ML-r2SCAN meta-GGA predicts that Sr₆N₃Br₂F (I4/mmm) has a κL (avg., isotopically pure, 300 K, r2SCAN-BTE) of 2.0 W/(m K).
ML-r2SCAN meta-GGA gives RbBiF₄ (I4₁/a) (remark: without LO-TO splitting) a highest-frequency Γ mode without LO–TO splitting of 406 1/cm.
ML-r²SCAN+rVV10 gives C₁₂H₁₃ClO (Cc) a predicted VBM–CBM gap of 3.5 eV.
ML-r2SCAN meta-GGA predicts that Si₀.₇₃Al₀.₂Sr₀.₀₇OxNy glass (N/(N+O) = 0.24) (remark: a learned potential made the glass) has a predicted bandgap with tail states of 3.8 eV.
ML-HSE06 hybrid DFT predicts that AuScSnS3 (P1) has a predicted VBM–CBM gap of 1.0 eV.
ML-r²SCAN+rVV10 gives B₀.₉Si₀.₁O₁.₅₅ glass (remark: a learned potential made the glass) a formation energy E_f of -2.6 eV atom⁻¹.
ML-r2SCAN meta-GGA predicts that CsNa₄F₇ (Cm) has an electron effective mass m* of 11 mₑ.
ML-r²SCAN+rVV10 predicts that F-43m SiC(110) on Pnma NiGe(011) (remark: this method failed a lab check) has a work of separation (WoS) of 2.5 J m⁻².
ML-r²SCAN+rVV10 predicts that amorphous In8S75Se17 (remark: a learned potential made the glass) has a mass density (ρ) of 2.8 g cm⁻³.
ML-HSE06+SOC gives the Ge/In₀.₁₂₅Al₀.₈₇₅P heterojunction, (110) orientation, at the in-plane lattice constant of Ge₀.₉₀₆₂₅Sn₀.₀₉₃₇₅ (remark: this method failed a lab check) a conduction band offset of the second layer with respect to the first layer of 0.1 eV.
ML-r2SCAN meta-GGA gives Si₀.₅₁Mg₀.₄₉OxNy glass (N/(N+O) = 0.06) (remark: a learned potential made the glass) a predicted bandgap with tail states of 3.8 eV.
ML-r2SCAN meta-GGA predicts that TbCuK (P-62m) has an intrinsic resistivity at 300 K of 67 micro-ohm cm.